Surrogate-model predictions for known or invented materials (not simulated directly).

When Ca3Ga2Al3 (space group P63/mmc) is calculated with ML-r²SCAN (remark: probably metallic, and in good metals electrons carry most of the heat), the minimum lattice thermal conductivity is 0.84 W/mK.
When Sc5Ga5Ir2Ru5Rh3 (space group F-43m, No. 216) is calculated with ML-r²SCAN (remark: probably metallic, and in good metals electrons carry most of the heat), the minimum lattice thermal conductivity is 1.04 W/mK.